Surrogate-model predictions

Crystal, Theory, Remark, Work of separation [J/m²]
P63/mmc Nb4AlC3(0001)/P-62m CaAgP(10-10), surrogate r2SCAN+rVV10, this method failed a lab check: work of separation, 3.2
P-3m1 HfTe2(0001)/P4/nmm PbClF(001), surrogate r2SCAN+rVV10, this method failed a lab check: work of separation, 0.2